Within ML-r²SCAN, a (11-1)-oriented surface of Ag2MgSr2 in C2/m, #12 is found to have a work function φ of 2.60 eV.